* C8H11BrO3Mo2 (P-1): ML-r2SCAN+rVV10 B/G 1.95
* LaYNi4Pd4Au10 (C2/m): ML-r2SCAN B/G 3.49
* AsS (P-1): ML-r2SCAN+rVV10 B/G 1.76
* Ra2Mg3Ni3Pd2O12 (P21212): ML-r2SCAN+U B/G 1.95
* triclinic Au5In5Ca2Sr3Ba5 (P1): ML-r2SCAN B/G 2.50
* As2MoO8 (P4122): ML-r2SCAN B/G 1.61
* Ca2Ag2In (P1): ML-r2SCAN B/G 2.66
* Mg2Pd3Ga (Cmmm): ML-r2SCAN B/G 4.14
* Zr5TiSb2 (I4/mcm): ML-r2SCAN B/G 2.10
* triclinic Ag4MgF6 (P1): ML-r2SCAN B/G 5.31
* monoclinic In10TlAs3Se2S18 (Cm): ML-r2SCAN B/G 2.22
* tetragonal Ga2Mo4NiTc (P4/mmm): ML-r2SCAN B/G 2.36
* PtGa2Te4 (P21/m): ML-r2SCAN+rVV10 B/G 1.82
* monoclinic MnSb4O11 (Pc): ML-r2SCAN B/G 1.95
* cubic Ta3U (Fm-3m): ML-r2SCAN B/G 3.42
* Y12Ag15As11Se3 (I4/m): ML-r2SCAN+rVV10 B/G 2.25